## β-Ga2O3 (-201) covered by Nb3In
ML-r2SCAN results
interfacial energy σ: -0.68 J m-2